Estimates, from a fitted model

Columns: ML-estimated Debye temperature [K]; ML-estimated Knoop hardness [GPa]
CaFe0.16Rh1.84Si2 398, 7.8
LuAl2Ni5 385, 6.4
Li2Ti2Sb2O (I4/mmm) 250, 3.92
Zn2CoNi 409, 3.12
Sn0.1Ba1.9YCu3O6.85 398, 6.1
Ga5FeLu 332, 3.84
BiAs2 201, 0.95
CdMg2 278, 1.23
Cr6Ni6C 481, 8.1
In2Li2Sb3 206, 2.00
Nb0.4Ce0.6 150, 1.23
Pd5TlB 257, 4.23
Co2HfBa2Si3 268, 5.9
Ca7IrN3F9 427, 5.2
B2Co 801, 16.3
HfHoLu 190, 1.21